About these data: all values are estimated by a machine-learned model of the named method and are neither calculated nor measured. Some random noise has been added.

This section concerns a complex of substitutional sodium and interstitial fluorine (Na$_{\mathrm{Si}}$–F$_{\mathrm{i}}$) in Si, whose E$_{bind}$ (neutral pair from neutral constituents, energy cost of separating the pair) in ML-estimated hybrid DFT (HSE06) is about 2.4 eV.
For the work of adhesion (energy per area to part the interface into relaxed surfaces, leaving the impurity where the energy is lower) for the Sn(100)/rock salt-structured ZrN(001) interface after the addition of Cl at a coverage of 0.17 ML (remark: not checked against measurements), the ML-estimated DFT (r2SCAN) value is 0.4 J m-2.
Using ML-estimated DFT (r2SCAN), we find that the best-site segregation energy (interface minus semiconductor interior) for an extra Hf atom between lattice sites where a-Zr0.9Y0.1O1.95 meets Si(001) (remark: an idealized interface; a learned potential made the glass) is -2.3 eV.
We report the ML-estimated DFT (r2SCAN) interfacial work of separation (both surfaces relaxed, impurity retained by the one that binds it more strongly) for the Cr(110)-on-matlockite-structured LaOBr(001) interface carrying 10.7 atoms of H per square nanometre (remark: not checked against measurements) as 0.00 J m-2.
According to ML-estimated DFT (r2SCAN), the segregation energy (minimum dopant energy over interface sites minus its energy within the semiconductor) for one Al atom in an interstitial position at the interface of Si(111) with an overlayer of La4Rh3 (remark: an idealized interface) equals -2.7 eV.
For a system consisting of the P_{Sb}–Ti_{i} pair in GaSb, the ML-estimated hybrid DFT (HSE06) pair binding energy for neutral defects (positive means attraction) is 0.72 eV.
Evaluating the binding energy (positive if they attract) (between neutral defects) for a pair made of a Mn interstitial defect and vanadium substituting for Ge in zinc-blende Si0.5Ge0.5 (an ordered alloy) with ML-estimated hybrid DFT (HSE06) gives about 2.00 eV.
[ML-estimated DFT (r2SCAN)] The segregation energy (energy change on moving the dopant from inside the semiconductor to its most stable interface site) for Sn on a host lattice site at the boundary between Si(001) and a film of LaZn4 (remark: an idealized interface) is about -0.83 eV.
At the ML-estimated DFT (r2SCAN) level, the relaxed work of separation (impurity left on the energetically preferred surface) for Pt(001) in contact with Fe2P-structured Pd2Si(11-21) across an interface containing 0.57 ML of H (remark: not checked against measurements) is about 2.39 J m-2.
Entry for the Ta(110)/B-type pentoxide-structured Ta2O5(100) interface with 12.5 H atoms per square nanometre (remark: not checked against measurements): ML-estimated DFT (r2SCAN) relaxed separation energy per unit area = 0.8 J m-2.
